| crystal | space group | theory | predicted bandgap [eV] |
|---|---|---|---|
| Ag3 Nb1 Se4 | Pnnm, orthorhombic | ML-r²SCAN+rVV10 | 1.2 |